Surrogate-model predictions

Compound & Space group & Case & Method & E$_{b}$ (energy released on pairing) for (O$_\text{C}$–Cr$_\text{i}$)$^{×}$ from O$_\text{C}^{×}$ + Cr$_\text{i}^{×}$ [eV] \\
\hline
3C-SiC & F-43m & O on C's site next to interstitial Cr & estimated HSE06 & 1.68 \\